Surrogate-model predictions for materials that may not exist (not calculations)

Compound & Space group & Theory & Largest longitudinal g [mV m/N] \\
\hline
HInS & #31 & ML-r2SCAN+rVV10 and r2SCAN & 119 \\
Al₂MgP₄Sn & #82 & ML-DFT (r2SCAN) & 8 \\
Al₂InP₃ & #9 & ML-DFT (r2SCAN) & 3 \\
MgS₂Zn & #156 & ML-r2SCAN+rVV10 and r2SCAN & 92 \\
chalcopyrite GaLiSe₂ & - & ML-DFT (r2SCAN) & 27 \\
Mn₆Mo₉O₃₀Se₁₀W₅ & #187 & ML-r2SCAN+rVV10 and r2SCAN & 8 \\
CrLa₂O₈V & #22 & ML-r2SCAN+U and HSE06 & 24 \\
BeMn₂O₄Si & #7 & ML-DFT (r2SCAN) & 78 \\
BaSrLuBiO6 & Pc & ML-DFT (r2SCAN) & 9 \\
AgK₃Se₆Sn₄ & #23 & ML-DFT (r2SCAN) & 51 \\
Cl₄Cs₂Zn & #121 & ML-r2SCAN+rVV10 and r2SCAN & 104 \\
RbNiIO6 & P6322 & ML-DFT (r2SCAN) & 5 \\